# Output of a DFT surrogate for known or invented materials

We ran ML-DFT-r2SCAN on Si0.85Ti0.1Al0.05O1.64N0.224 glass (remark: a learned potential made the glass) and found that its ΔEf is -2.67 eV per atom.

When the (10-1) Sn2Ca3P4 surface (P21/c, #14) (from the bulk band edges) is calculated with ML-r²SCAN+rVV10, the valence band maximum below the vacuum level is 4.30 eV.